| Formula | Symmetry | Case | Functional | Remark | Result |
|---|---|---|---|---|---|
| Cu<sub>5</sub>S<sub>4</sub> | No. 87 | - | ML-DFT (r2SCAN) | - | phonon-limited resistivity at 300 K 38.7 μΩ cm |
| O<sub>4</sub>ThZn<sub>2</sub> | No. 91 | temperature: 300 | ML-DFT (r2SCAN) | - | mean lattice thermal conductivity with one isotope of each element at 300 K by the Boltzmann equation in r2SCAN 2.89 W/(m K) |
| LaCo3Pt2 | P6/mmm | (21-30) surface | ML-DFT (r2SCAN) | - | surface energy 1.55 J/m² |
| Na<sub>3</sub>O<sub>3</sub>Sb | No. 217 | Mg at the Na position (Mg<sub>Na</sub>), Δμ at the growth limit of lowest defect ΔH<sub>f</sub> | ML-r²SCAN with HSE06 band edges | further charges may be stable | formation energy with Fermi level in mid gap 1.10 eV |
| CoNiSb | No. 129 | - | ML-DFT (r2SCAN) | - | phonon-limited resistivity at 300 K 21.3 μΩ cm |
| rutile IrO<sub>2</sub> (101)/cubic NbO (100) junction | - | - | ML-r²SCAN+rVV10 | this method failed a lab check | work of separation 5.51 J/m² |
| B<sub>2</sub>CaO<sub>6</sub>Si | No. 148 | Be at the B position (Be<sub>B</sub>) | ML-hybrid DFT (HSE06) | further charges may be stable | transition level above valence band (0/-1) 1.41 eV |
| CsFeLiS<sub>2</sub> | No. 67 | S diffusion via vacancies, ion charge: -2, path: the easiest | ML-r²SCAN+rVV10 on a learned potential's paths | - | migration barrier 1.27 eV |